Approximate values from a learned model for real and hypothetical materials:

Q: What does ML-r²SCAN give for CePrC3S6 (C2/m, No. 12)?
A: The distance to the next conduction band of its spin is 0.03 eV.

Q: What does ML-r2SCAN+rVV10 give for Rb2RuBr5F (I4mm, No. 107)?
A: The distance to the next conduction band of its spin is 0.00 eV.

Task: estimate the ML-r2SCAN+rVV10 result for C8H7EuO9Te (P-1, No. 2).
Answer: distance to the next conduction band of its spin 0.01 eV

Q: What does ML-r2SCAN+U give for Mg3Ti2CoO8 (I4/m, No. 87)?
A: The distance to the next conduction band of its spin is 0.02 eV.

Task: estimate the ML-r2SCAN+U result for ZrMnCoGeO7 (P-1).
Answer: distance to the next conduction band of its spin 0.37 eV

Q: What does ML-r2SCAN+U give for NaAcCr2O8 (I-4m2, No. 119)?
A: The distance to the next conduction band of its spin is 0.22 eV.

Q: What does ML-r2SCAN+rVV10 give for Na2USb2S6 (C2/m)?
A: The distance to the next conduction band of its spin is 0.04 eV.

Task: estimate the ML-r2SCAN+U result for Mn(AsO4)F (P21, No. 4).
Answer: distance to the next conduction band of its spin 0.08 eV

Q: What does ML-r²SCAN give for Mg2Y3MoS8 (R-3m)?
A: The distance to the next conduction band of its spin is 0.16 eV.

Q: What does ML-r²SCAN give for MgZn2Cr12Ga2S24 (P63/mmc)?
A: The distance to the next conduction band of its spin is 0.05 eV.

Task: estimate the ML-r2SCAN+rVV10 result for CH4Mn2O7V2 (C2/c).
Answer: distance to the next conduction band of its spin 0.00 eV

Task: estimate the ML-r²SCAN result for Eu3Ta2Si3Sb3O23 (P-4n2).
Answer: distance to the next conduction band of its spin 0.00 eV

Q: What does ML-r2SCAN+U give for SrLaCr2O6 (Pmn21, No. 31)?
A: The distance to the next conduction band of its spin is 0.02 eV.

Task: estimate the ML-r2SCAN+U result for CaMnO2 (Fd-3m).
Answer: distance to the next conduction band of its spin 0.59 eV

Q: What does ML-r2SCAN+rVV10 give for Cs2Be3RuBr5F7 (Pa-3, No. 205)?
A: The distance to the next conduction band of its spin is 0.01 eV.

Q: What does ML-r2SCAN+U give for Sr10Fe5WCr4O30 (P42/m, No. 84)?
A: The distance to the next conduction band of its spin is 0.05 eV.

Q: What does ML-r²SCAN give for RbY9Ir4O24 (Fmm2, No. 42)?
A: The distance to the next conduction band of its spin is 0.02 eV.

Task: estimate the ML-r2SCAN+U result for MnBSbPO8 (P1).
Answer: distance to the next conduction band of its spin 1.59 eV

Task: estimate the ML-r2SCAN+U result for Ni3OF5 (P2/m, No. 10).
Answer: distance to the next conduction band of its spin 0.16 eV

Q: What does ML-r2SCAN+U give for CrFe11Pt3WO16 (P21/m, No. 11)?
A: The distance to the next conduction band of its spin is 0.02 eV.

Q: What does ML-r2SCAN+rVV10 give for C12H28Cl2CuV4O2 (P-1, No. 2)?
A: The distance to the next conduction band of its spin is 0.07 eV.

Task: estimate the ML-r2SCAN+rVV10 result for NiAu2F8 (P-1).
Answer: distance to the next conduction band of its spin 0.12 eV

Task: estimate the ML-r2SCAN+U result for InMoF6 (Fm-3m).
Answer: distance to the next conduction band of its spin 1.59 eV

Q: What does ML-r2SCAN+U give for CsMnOsO6 (P312, No. 149)?
A: The distance to the next conduction band of its spin is 0.07 eV.